Formula, Symmetry, Method, m_h* (∥ c) [m_e]
In4KBr5, I4/m, ML-r2SCAN+rVV10, 0.296
NiMnNa2Cl6, R3, ML-r2SCAN+U+rVV10, 4.6
PuK2Te3O12, C2, ML-r2SCAN meta-GGA, 8.5
BaLa2V4NiO12, Pna21, ML-r2SCAN+U, 6.4
Sn3Sr14P12, R3, ML-r2SCAN+rVV10, 4.4
AuRb5Sb2, R-3m, ML-r2SCAN+rVV10, 1.53
LuHTe, P-6m2, ML-r2SCAN meta-GGA, 1.03
BiMg2Rb2Sb, P4mm, ML-r2SCAN+rVV10, 13.3
Ti3MgLa2Ra2O12, R-3m, ML-r2SCAN meta-GGA, 3.4
Ba3Na2S4, Pbca, ML-r2SCAN meta-GGA, 2.31
BaYCsCl6, P312, ML-r2SCAN+rVV10, 8.5
Sr2GeF8, C2/m, ML-r2SCAN meta-GGA, 5.2
KNaZrBr6, P-31c, ML-r2SCAN+rVV10, 7.0
La3BiO4Br4, Amm2, ML-r2SCAN+rVV10, 5.2
Ag4ScNp2Ba3O12, R3, ML-r2SCAN meta-GGA, 10.6
BiOCl, Pmmn, ML-r2SCAN+U+rVV10, 4.2